formula	symmetry	case	functional	lattice thermal diffusivity α_L [mm²/s]
AlLaBa3GeO8	P21	at T = 300 K	ML-r2SCAN+U	0.51